crystal & symmetry & case & method & remark & result \\
\hline
amorphous La$_{0.54}$Al$_{0.22}$Zr$_{0.13}$Ti$_{0.11}$O$_{x}$ & - & - & ML-r²SCAN+rVV10 & a learned potential made the glass & Young's modulus 95 GPa \\
NaIn5Se8 & F-43m & - & ML-r²SCAN+rVV10 & - & shear modulus 12 GPa \\
Rh6In2C & P4/mmm & - & ML-r2SCAN meta-GGA & - & plasma frequency 3.8 eV \\
P63/mmc PdTe(10-10) on P-3m1 SrMg2As2(0001) & - & - & ML-r²SCAN+rVV10 & this method failed a lab check & work of separation 0.8 J/m² \\
CaMo3CP4 & R3m & - & ML-r2SCAN meta-GGA & - & bulk modulus 139 GPa \\
Pb$_{3}$CdS$_{4}$ & Pm$\bar{3}$m & (100) surface plane & ML-r²SCAN+rVV10 & - & surface energy 0.4 J/m² \\
Ga$_{0.9375}$In$_{0.0625}$As–Al$_{0.75}$Ga$_{0.25}$As$_{0.75}$P$_{0.25}$ heterointerface grown on GaAs(001) & - & - & ML-HSE06+SOC & this method failed a lab check & electron barrier from the first layer into the second 0.2 eV \\
Te & P6$_{3}$/mmc & isolated Zn solute atom & ML-r2SCAN meta-GGA & - & heat of solution from its element -0.3 eV \\
RbKMgBr$_{4}$ & P2$_{1}$/m & - & ML-HSE06 hybrid DFT & - & estimated band gap 5.2 eV \\
CuC$_{10}$N$_{2}$H$_{8}$Br$_{4}$ & P$\bar{1}$ & (23$\bar{1}$) surface plane, from the bulk band edges & ML-HSE06 hybrid DFT & - & ionization energy 6.9 eV \\
PtW$_{2}$O$_{8}$ & P2$_{1}$3 & O vacancy, defect formation energy minimized over growth conditions & ML-r²SCAN with HSE06 band edges & further charges may be stable & formation energy with Fermi level in mid gap 1.5 eV \\
K$_{2}$NaUCl$_{6}$ & Fm$\bar{3}$m & - & ML-r²SCAN+U & - & formation energy -2.2 eV per atom \\
interface between PtV and a-HfO$_{2}$ & - & - & ML-r2SCAN meta-GGA & a learned potential made the glass & unrelaxed work of separation 2.9 J/m² \\
BaSrHfGeO$_{6}$ & F$\bar{4}$3m & (100) surface plane & ML-r2SCAN meta-GGA & - & surface energy 1.2 J/m² \\
GaN & F$\bar{4}$3m & Ga diffusing interstitially, ion charge: 3, path: the easiest & ML-r²SCAN+rVV10 on a learned potential's paths & - & migration barrier 1.3 eV \\
NaPdIn$_{2}$ & Fm$\bar{3}$m & (311) surface plane & ML-r2SCAN meta-GGA & - & work function 3.1 eV \\